Learned estimates of DFT results for real and hypothetical materials (not simulated directly):

- Ca2La2Mg7Cr2N12 [Cm, monoclinic]: ML-r2SCAN shifted to the HSE06 gap ideal solar cell efficiency η (thickness L = 0.5 μm, direct absorption) 12.0 %
- W3S2Se4 [P3m1, trigonal]: ML-r2SCAN shifted to the HSE06 gap+SOC ideal solar cell efficiency η (thickness L = 0.5 μm, direct absorption) 15.8 %
- HgGa2Te3Se [P1, triclinic]: ML-r2SCAN+rVV10 shifted to the HSE06 gap ideal solar cell efficiency η (thickness L = 0.5 μm, direct absorption) 27.6 %
- Cs2MgTcI3Cl4 [P4mm, tetragonal]: ML-r2SCAN+rVV10 shifted to the HSE06 gap ideal solar cell efficiency η (thickness L = 0.5 μm, direct absorption) 16.8 %
- Rb2LaTi6O3Br15 [P-31c]: ML-r2SCAN+rVV10 shifted to the HSE06 gap ideal solar cell efficiency η (thickness L = 0.5 μm, direct absorption) 13.8 %
- BaRaCa2F8 [Immm, orthorhombic]: ML-r2SCAN shifted to the HSE06 gap ideal solar cell efficiency η (thickness L = 0.5 μm, direct absorption) 0.0 %
- CsHf3O(PO4)(P2O7)2 [Cm, monoclinic]: ML-r2SCAN shifted to the HSE06 gap ideal solar cell efficiency η (thickness L = 0.5 μm, direct absorption) 0.0 %
- Sr4In4Se9O3 [P4/mbm, tetragonal]: ML-r2SCAN+U shifted to the HSE06 gap ideal solar cell efficiency η (thickness L = 0.5 μm, direct absorption) 16.8 %